# Properties predicted by machine learning (not simulated directly)

formula & symmetry & system & theory & remark & result \\
\hline
Nd$_{2}$SeS$_{2}$ & Immm & - & ML-r2SCAN meta-GGA & - & bulk modulus K 53 GPa \\
HgCu$_{2}$GeS$_{4}$ & I$\bar{4}$2m & Cu-site Mg & ML-r2SCAN with HSE06 band edges & further charges may be stable & charge-state transition level (1+/0) referenced to the VBM 1.1 eV \\
Ca(111) (Fm$\bar{3}$m)/InVO$_{4}$(011) (Cmcm) & - & - & ML-r2SCAN+rVV10 with HSE06 band edges & this method failed a lab check & n-type Schottky barrier 0.6 eV \\
Ba$_{2}$PdF$_{6}$(100) (Cmce) covered by YRh$_{2}$(110) (Fd$\bar{3}$m) & - & - & ML-r2SCAN+rVV10 & this method failed a lab check & work of separation 2.2 J/m2 \\
Pt(111)/C-terminated antiperovskite-structured Ti$_{3}$AlC(001) interface & - & - & ML-r2SCAN+rVV10 & this method failed a lab check & work of separation 4.8 J/m2 \\
NbAgCs$_{2}$Te$_{4}$ & Fddd & - & ML-HSE06 with spin-orbit coupling & - & predicted energy band gap 1.7 eV \\
NbHfB$_{4}$ & P6/mmm & - & ML-r2SCAN meta-GGA & - & shear modulus 237 GPa \\
Mo & Pm-3n & dilute Zr solute & ML-r2SCAN meta-GGA & - & solution enthalpy referenced to the pure solute element 0.2 eV \\
ReTiCu & P3m1 & (11$\bar{2}$0) facet & ML-DFT (PBEsol) & - & vacuum work function 4.7 eV \\
WSSe bilayer & - & - & ML-r2SCAN+rVV10 & this method failed a lab check & work of separation 0.35 J/m2 \\
P-3m1 HfS2(0001) on P-3m1 CaMg2Sb2(10-11) & - & - & ML-r2SCAN+rVV10 & this method failed a lab check & work of separation 0.4 J/m2 \\
ZnAg$_{2}$SiTe$_{4}$ & I$\bar{4}$ & Zn-site Li & ML-r2SCAN+rVV10 with HSE06 band edges & further charges may be stable & charge-state transition level (0/1-) referenced to the VBM 0.0 eV \\